These calculated values have been blurred a little, so none is exact

We ran approximate HSE06 on a nearest-neighbor pair of F on the O site and C replacing an O atom in α-Al2O3 (remark: C_O–F_O(+5) may not be converged; C_O–F_O(+4) may not be converged; the host may rearrange around C_O–F_O(+5)) and found that its transition level below conduction band (+5/+4) is 7.16 eV.
When the V_S-V_S complex in zinc-blende ZnS is calculated with approximate HSE06, the E_C − ε(+4/+2) is 2.51 eV.
When a complex of Ca substituting for Ga and a Cl_O substitution in β-Ga2O3 (space group C2/m) is calculated with approximate HSE06, the +1/0 thermodynamic level below the CBM is 3.6 eV.
When Nb at a site normally held by Ti as a nearest neighbour of Al substituting for Ti in rutile TiO2 (space group P42/mnm) is calculated with approximate HSE06 (remark: sensitive to the host's soft mode), the depth of the +2/+1 level below the CBM is 3.01 eV.
We ran approximate HSE06 on Ca on Zr's site next to Ca on Zr's site in monoclinic ZrO2 (remark: the host may rearrange around Ca_Zr–Ca_Zr(+1); a lower state of Ca_Zr–Ca_Zr(+1) may be missing; the host may rearrange around Ca_Zr–Ca_Zr(0)) and found that its distance of the +1/0 level below the conduction band is 5.19 eV.
We ran approximate HSE06 on O at a N site beside C in place of one B atom in cubic BN and found that its depth of the 0/-1 level below the CBM is -0.33 eV.